Machine-learning estimates for known or invented materials

| Crystal | Functional | Remark | Electron barrier [eV] |
|---|---|---|---|
| ML Bi2Te3 supported on Ti(10-11) | ML-r2SCAN+rVV10 with HSE06 band edges | this method failed a lab check | -0.61 |
| ML MoS2 supported on ZrSiS | ML-r2SCAN+rVV10 with HSE06 band edges | this method failed a lab check | 0.74 |
| ML HfSe2 supported on HfTe2 | ML-r2SCAN+rVV10 with HSE06 band edges | this method failed a lab check | 0.26 |
| ML WSe2 supported on Ag(110) | ML-r2SCAN+rVV10 with HSE06 band edges | this method failed a lab check | 0.49 |
| ML SnS2 supported on Sb(0001) | ML-r2SCAN+rVV10 with HSE06 band edges | this method failed a lab check | 0.21 |
| ML MoSe2 supported on W(110) | ML-r2SCAN+rVV10 with HSE06 band edges | this method failed a lab check | 0.80 |
| monolayer GaS on Fe(110) | ML-r2SCAN+rVV10 with HSE06 band edges | this method failed a lab check | 0.74 |
| ML WSSe (Se side down) supported on RuAl(110) | ML-r2SCAN+rVV10 with HSE06 band edges | this method failed a lab check | 1.00 |
| ML BiOCl supported on Ti3C2Cl2 | ML-r2SCAN+rVV10 with HSE06 band edges | this method failed a lab check | -0.02 |
| monolayer SnSe2 on NbS2 | ML-r2SCAN+rVV10 with HSE06 band edges | this method failed a lab check | 0.98 |
| ML MoS2 supported on PdTe2 | ML-r2SCAN+rVV10 with HSE06 band edges | this method failed a lab check | 0.65 |
| ML α-In2Se3 (octahedral In down) supported on Al(100) | ML-r2SCAN+rVV10 with HSE06 band edges | this method failed a lab check | -0.01 |
| ML GeS supported on Pt3Sn(111) | ML-r2SCAN+rVV10 with HSE06 band edges | this method failed a lab check | 1.18 |
| ML WS2 supported on Mg(0001) | ML-r2SCAN+rVV10 with HSE06 band edges | this method failed a lab check | 0.45 |
| monolayer PdS2 on W(100) | ML-r2SCAN+rVV10 with HSE06 band edges | this method failed a lab check | 1.31 |
| ML HfSe2 supported on Cu(111) | ML-r2SCAN+rVV10 with HSE06 band edges | this method failed a lab check | 0.17 |
| ML GaTe supported on In(101) | ML-r2SCAN+rVV10 with HSE06 band edges | this method failed a lab check | 0.41 |
| ML GaSe supported on Y(0001) | ML-r2SCAN+rVV10 with HSE06 band edges | this method failed a lab check | 1.60 |
| ML WSSe (Se side down) supported on Pd(111) | ML-r2SCAN+rVV10 with HSE06 band edges | this method failed a lab check | 1.27 |
| ML h-BN supported on Ti2CCl2 | ML-r2SCAN+rVV10 with HSE06 band edges | this method failed a lab check | 3.68 |
| ML MoSe2 supported on Zr(0001) | ML-r2SCAN+rVV10 with HSE06 band edges | this method failed a lab check | 0.72 |
| ML PtS2 supported on Ir(111) | ML-r2SCAN+rVV10 with HSE06 band edges | this method failed a lab check | 1.27 |
| ML BiOCl supported on TaN(100) | ML-r2SCAN+rVV10 with HSE06 band edges | this method failed a lab check | -0.64 |
| ML WSSe (S side down) supported on Ag(100) | ML-r2SCAN+rVV10 with HSE06 band edges | this method failed a lab check | 0.39 |